Estimates for ideal, clean interfaces

| Crystal | Functional | Remark | Work of separation [J/m²] |
|---|---|---|---|
| Fm-3m DyH2(111) on F-43m GaN(111)A | estimated r2SCAN+rVV10 | this method failed a lab check: work of separation | 2.47 |
| monoclinic Pt5Se4 (001) grown on cubic strontium titanate (110) | estimated r2SCAN+rVV10 | this method failed a lab check: work of separation | 0.6 |
| P6/mmm TiB2(10-11) on F-43m CdSe(111)A | estimated r2SCAN+rVV10 | this method failed a lab check: work of separation | 1.17 |
| hexagonal niobium diboride (10-11) grown on orthorhombic aluminum tantalate (010) | estimated r2SCAN+rVV10 | this method failed a lab check: work of separation | 1.19 |
| cubic rhodium (111) grown on orthorhombic YGe (111) | estimated r2SCAN+rVV10 | - | 3.64 |
| yttrium (0001) on top of Al-terminated aluminum diboride (0001) | estimated r2SCAN+rVV10 | this method has passed no lab check, and failed one on pairs that react | 2.84 |
| hexagonal Ti2AlC (0001) grown on cubic rubidium oxide (110) | estimated r2SCAN+rVV10 | this method failed a lab check: work of separation | 2.01 |
| cubic lead (100) grown on orthorhombic zirconium disilicide (010) | estimated r2SCAN+rVV10 | - | 1.94 |
| Pm-3m LuPd(100) on P63/mmc Be(0001) | estimated r2SCAN+rVV10 | - | 3.16 |
| cubic thorium mononitride (111) grown on cubic aluminum (100) | estimated r2SCAN+rVV10 | - | 2.73 |
| orthorhombic Sr2In2O5 (100) grown on cubic ScNiSb (100) | estimated r2SCAN+rVV10 | - | 2.64 |
| Pm-3m SrMg(100) on P63/mmc Re(10-10) | estimated r2SCAN+rVV10 | - | 2.73 |
| I4/mmm TiGa3(001) on P63/mmc Ti3Al(10-10) | estimated r2SCAN+rVV10 | - | 3.49 |
| tantalum (110) on top of tin dioxide (101) | estimated r2SCAN+rVV10 | this method failed a lab check: a work of adhesion's change between two substrates | 5.03 |
| niobium (110) on top of ditantalum silicide (101) | estimated r2SCAN+rVV10 | this method has passed no lab check, and failed one on pairs that react | 4.43 |
| cubic LaMg3 (111) grown on cubic TiW (111) [bcc (111)] | estimated r2SCAN+rVV10 | - | 2.94 |